# Neural-network predictions for real and hypothetical materials (not first-principles results)

At the ML-r2SCAN level, BaScAlO4 (space group C2) shows a static dielectric constant κ of 12.6. At the ML-r2SCAN level, Cd₃SiO₅ (space group P4₂/mcm) shows a static dielectric constant κ of 14.7. According to ML-r2SCAN, Cu₂CdGeSe₂Te₂ (space group Pmn2₁) has a static dielectric constant κ of 14.0. At the ML-r2SCANh level, Ga₂HfO₅ (space group P6₃/mmc) shows a static dielectric constant κ of 17.4.